Surrogate-model predictions for known or invented materials (not calculations)

Ba3Pu15Ge3Se13 (P21/c) | ML-r²SCAN | intrinsic resistivity at 300 K 154 uOhm cm
Zn3Sn14Ge7WO34 (P21) | ML-HSE | static k value 16.7
CsKNpF6 (P-31c), (20-21) surface, from the bulk band edges | ML-HSE | valence band maximum below the vacuum level 6.28 eV
Y2Zn4GaAl3 (C2/m) | ML-HSE | predicted band gap E_g 0.00 eV
Sn2Ga3Al9 (Cmcm) | ML-r²SCAN | plasma frequency ω_p 7.43 eV
amorphous Si0.64Ti0.26Ta0.1O1.319N0.488 | ML-r²SCAN (remark: a learned potential made the glass) | formation energy E_f -2.37 eV per atom
GaP (F-43m), (3 1 1) surface plane, from the bulk band edges | ML-r²SCAN+rVV10 | valence band maximum below the vacuum level 5.20 eV
In17Al6GaO36 (Cm) | ML-HSE | predicted band gap E_g 3.20 eV
NbGaO2 (R-3m) | ML-HSE06+D3 | predicted band gap E_g 0.00 eV
Hf6MnZn5 (Immm) | ML-r²SCAN | predicted band gap E_g 0.00 eV
Sr5Ag2Bi4S12 (P1) | ML-HSE | predicted band gap E_g 1.53 eV
NaMoO2F3 (Imma), (011) surface | ML-r²SCAN+rVV10 | surface energy per unit area 0.26 J/m²
Cd4TeSe3 (R3m) | ML-r²SCAN+rVV10 | CBM effective mass 0.096 mₑ
RbY2Sc2Hf2Tl10O2 (P-6m2) | ML-r²SCAN | shear modulus 24.3 GPa
ML indium monoselenide/molybdenum(110) interface | ML-r²SCAN+rVV10 with HSE06 band edges (remark: this method failed a lab check) | n-SBH 1.00 eV
Zr6O7 (C2/m), neutral vacant O site, in the oxygen-rich limit | ML-r²SCAN | defect formation enthalpy ΔH_f 5.61 eV
amorphous Zr48Ni29Pd23 | ML-r²SCAN (remark: a learned potential made the glass) | ρ 8.19 g cm⁻³
Cs2KRbRu2F12 (C2/m) | ML-r²SCAN | CBM effective mass 48 mₑ
scandium trialuminide (111) coating on sodium tantalate (001) | ML-r²SCAN+rVV10 with HSE06 band edges | n-SBH -0.04 eV
Hf3Zr6Co3P4 (Pmma) | ML-r²SCAN, quasi-harmonic to first order | α_V/3 at 300 K (r2SCAN) 8.0 ppm/K
Cu5Co4AlO10 (R-3m) | ML-r²SCAN+U | CBM effective mass 1.08 mₑ
Ti8Nb4ZnCd2B18 (P-31m) | ML-r²SCAN | E_form -0.89 eV per atom
Hf (P63/mmc), dilute V solute | ML-r²SCAN | solution energy relative to the elemental solute 0.61 eV
amorphous SiO2/HfO2 gate stack with 75% Ta–25% La oxide dipole layer | ML-r²SCAN (remark: a learned potential made the glass; this method failed a lab check; the HfO2 is largely crystalline) | threshold voltage shift -0.264 V
RbNdS2(0001) [R-3m] deposited on zinc metasilicate (100) [C2/c] | ML-r²SCAN+rVV10 (remark: this method failed a lab check) | separation work 0.87 J/m²
Hf2TeS6 (C2/m), substitutional Nb on the Hf site | ML-r²SCAN+rVV10 with HSE06 band edges (remark: further charges may be stable) | (−1/0) charge transition level above the VBM 1.40 eV
K2SnF6 (P-3m1) | ML-r²SCAN | static k value 7.1
Ta2Se3 (P-31c), (2-1-12) surface plane | ML-RPBE | N adsorption energy (RPBE) -0.19 eV
MgSb2O6 (P-31m), (10-12) surface | ML-r²SCAN+rVV10 | valence band maximum below the vacuum level 7.42 eV
junction between Zn0.5Cd0.0625Mg0.4375S0.25Se0.75 and HgxMg1−xS (x = 0.0625) on a (001) ZnSe substrate | ML-HSE06 with spin–orbit coupling (remark: this method failed a lab check) | conduction band lineup (second layer measured from the first layer) 0.03 eV
amorphous 73.4SiO2-17.1Y2O3-9.5Al2O3 (mol%) | ML-r²SCAN+rVV10 (remark: a learned potential made the glass) | ΔE_f -3.24 eV per atom
Sc7BN8 (Cm) | ML-r²SCAN | static k value 38.6